Predictions of a model fitted to DFT for possibly hypothetical materials (not first-principles results).

ML-r2SCAN run on Cr3Ag gate on amorphous SiO2 (remark: a learned potential made the glass) finished: work of adhesion W_ad for rigid separation = 0.47 J m⁻²